Neither calculated nor measured, every value below is a machine-learned model's estimate of what the named method would find. Some random noise has been added.

ML-predicted r²SCAN bulk-to-interface transfer energy (dopant energy at the best interface site minus that in the semiconductor) for one Cr atom in an interstitial position at the buried interface of a-Ho2Si2O7-covered Si(100) (remark: an idealized interface; a learned potential made the glass): about -2.0 eV.
The ML-predicted r²SCAN value of the bulk-to-interface transfer energy (dopant energy at the best interface site minus that in the semiconductor) for a single Na interstitial at the interface of SiGe(110) with an overlayer of Ta (remark: an idealized interface) is -1.40 eV.
[ML-predicted r²SCAN] The best-site segregation energy for a-Hf2La2O7 on Si(100) with an interstitial vanadium atom at the interface (remark: an idealized interface; a learned potential made the glass) is about -0.2 eV.
Applied to the Sb/SiGe(100) heterointerface hosting one P atom in place of a host Si atom (remark: an idealized interface), ML-predicted r²SCAN gives the energy of segregation (dopant at the optimal interface site minus dopant in the semiconductor) as about -0.7 eV.
Applied to the Ni_i defect in the interfacial region of Ti3Ir/Ge(111) (remark: an idealized interface), ML-predicted r²SCAN gives the segregation energy per atom (most stable interface position minus a position inside the semiconductor) as -1.8 eV.
Note on a single S interstitial in the interfacial region of Ir2Si/Si(111) (remark: an idealized interface): interface segregation energy (referenced to the dopant inside the semiconductor, negative if the best interface site attracts it) with ML-predicted r²SCAN is about -1.9 eV.
In the case of BaSi6 on Si(100) with Sb occupying one Si site at the interface (remark: an idealized interface), the energy of segregation (dopant at the optimal interface site minus dopant in the semiconductor) from ML-predicted r²SCAN is -1.8 eV.
Within ML-predicted r²SCAN, the energy of segregation (dopant at the optimal interface site minus dopant in the semiconductor) for the C49-TiSi2/SiGe(100) heterointerface hosting an extra F atom between lattice sites (remark: an idealized interface) comes to -1.4 eV.
Q: What is the ML-predicted r²SCAN interface segregation energy (lowest-energy interface site minus semiconductor bulk site) for an extra Ni atom between lattice sites placed at the a-SrO-on-SiGe(100) interface (remark: an idealized interface; a learned potential made the glass)? A: about -0.2 eV.
With ML-predicted r²SCAN, the segregation energy per dopant atom for the TaN/Si(111) heterointerface hosting the Mo interstitial (remark: an idealized interface) is -0.4 eV.
